Output of a DFT surrogate for possibly hypothetical materials (not first-principles results).

| crystal | symmetry | case | method | surface energy [J m-2] |
|---|---|---|---|---|
| Y3NiSi | P42/m | (001) surface | ML-DFT (r2SCAN) | 1.12 |